formula; space group; system; method; surface energy [J/m2]
aluminum zirconium nitride (Al2ZrN3); Cmc21; (1 0 0) face; ML-r²SCAN; 1.58
C3H8NO6PZn; P21/c; (1 0 -1) face; ML-r²SCAN; 0.41